Surrogate-model predictions

When a film of TaMoN (001) on SrGa4 (112) is calculated with ML-estimated r2SCAN+rVV10, the work of separation is 1.43 J/m^2.

When a film of RuGe (100) on CaO2 (001) is calculated with ML-estimated r2SCAN+rVV10, the work of separation is 3.21 J/m^2.

We ran ML-estimated r2SCAN+rVV10 on a film of ZrGe (001) on LiPb (11-20) and found that its work of separation is 1.21 J/m^2.

When a film of LaSb (100) on Fe (110) is calculated with ML-estimated r2SCAN+rVV10, the work of separation is 2.17 J/m^2.

When a film of hexagonal BN (0001) on AlP (110) is calculated with ML-estimated r2SCAN+rVV10, the work of separation is 0.26 J/m^2.

We ran ML-estimated r2SCAN+rVV10 on a film of SrTl (100) on AgLaOS (001) (remark: this method failed a lab check: work of separation) and found that its work of separation is 2.25 J/m^2.

When P63cm YInO3(10-10) on I-4m2 KGa3(112) is calculated with ML-estimated r2SCAN+rVV10, the work of separation is 1 J/m^2.

We ran ML-estimated r2SCAN+rVV10 on a film of Mo3Si (100) on Mo3Ge (100) and found that its work of separation is 5.14 J/m^2.